All values below are estimates from a machine-learned model of what the named method would give, not calculations or measurements. Some random noise has been added.

If you need the association energy (energy released on pairing, with all species neutral) for a pair of adjacent defects in Si comprising interstitial N and one Fe atom in an interstitial position, ML-estimated HSE06 gives about 1.4 eV.
For a system consisting of Rh(001) on ZrSiO4(101) (zircon structure) with Cl at a dose of 2.5e14 cm^-2 between them (remark: this method failed a lab check: a work of adhesion's change between two substrates), the ML-estimated r2SCAN+rVV10 relaxed separation work is 0.92 J/m2.
This section concerns a vacant lattice site and a single Na atom replacing Si on neighbouring sites in silicon, whose binding energy (drop in energy from two distant neutral defects to one neutral pair) in ML-estimated HSE06 is 3.0 eV.
Q: What is the ML-estimated HSE06 pair stabilization energy (energy saved by combining two neutral defects into a neutral complex) for a complex of substitutional Ge on the Si site and substitutional Hf at nearest-neighbour separation in silicon? A: 0.24 eV.
Q: What is the ML-estimated HSE06 pair binding energy (neutral charge states, negative if unbound) for an interstitial Sc atom with one H atom in place of a host O atom as its nearest neighbour in ZrSiO4 (I41/amd)? A: 0.94 eV.
What does ML-estimated HSE06 give for the pair binding strength (energy by which the neutral pair lies below its separate neutral constituents) of the first-neighbour pair formed by the Sn-on-Ge substitution and Fe at a site normally held by Si in SiGe, ordered as zinc blende (the real alloy is random)? 0.1 eV.
Note on an interstitial Ta atom sitting between the TaB2 film and the Si(111) surface (remark: an idealized interface): bulk-to-interface segregation energy with ML-estimated r2SCAN is -2.1 eV.
Next is Ag on the Si sublattice directly beside an extra Nb atom between lattice sites in SiGe (F-43m), where ML-estimated HSE06 puts the neutral-pair binding energy (positive when the pair is more stable than its separate neutral parts) at about 1.7 eV.
For a system consisting of In(101) bonded to MoSi-ended A15-type Mo3Si(001) with Cl at 0.58 monolayer coverage in between (remark: this method has passed no lab check, and failed one on pairs that react), the ML-estimated r2SCAN+rVV10 work of separation after relaxation is 0.74 J/m².
This section concerns an interface between TaGe2 and Si(001) containing the S_Si substitutional defect (remark: an idealized interface), whose segregation energy per atom (most stable interface position minus a position inside the semiconductor) in ML-estimated r2SCAN is -1.8 eV.
In this work, the dopant segregation energy for substitutional Zn on the Si site at the interface of Si(110) with an overlayer of IrO2 (remark: an idealized interface) at the ML-estimated r2SCAN level is -1.23 eV.
The defect-pair binding energy (all species neutral, positive for attraction) obtained with ML-estimated HSE06 for the nearest-neighbour configuration of an extra Ta atom between lattice sites and the O vacancy in bixbyite Sc2O3 is about 1.3 eV.
For Na on the Ge sublattice adjacent to one Hf atom in place of a host Si atom in SiGe, ordered as zinc blende (the real alloy is random), the association energy (energy released on pairing, with all species neutral) at the ML-estimated HSE06 level of theory is 2.4 eV.
With the ML-estimated r2SCAN functional, the relaxed adhesion energy (work per area to split the interface, minimized over which surface keeps the impurity) for Ga(010) on molybdenum disilicide-type WSi2(001) with an amount of Zr equivalent to 1.20 ML between them (remark: not checked against measurements) works out to about 3.1 J/m2.
ML-estimated HSE06 predicts the complex binding energy (sum of the two neutral formation energies minus that of the neutral pair) for substitutional S on the Se site immediately neighbouring Sn at a site normally held by W in monolayer WSe2 to be 0.50 eV.
Entry for Se substituting for As and H at a site normally held by As in adjacent positions in the GaAs (F-43m) lattice: ML-estimated HSE06 binding energy (drop in energy from two distant neutral defects to one neutral pair) = 1.27 eV.
Using ML-estimated r2SCAN+rVV10, we find that the relaxed work of separation (cost per unit area of detaching the film, with the impurity on the more favourable face) for Mo(110) on aluminium diboride-type ScB2(10-11) with a sheet density of 1.1e15 Cl atoms per cm² where the two meet (remark: this method has passed no lab check, and failed one on pairs that react) is 1.41 J/m2.
Going by ML-estimated r2SCAN, the interface segregation energy for the Y/Si(110) heterointerface hosting O at an interstitial site (remark: an idealized interface) should be -3.3 eV.
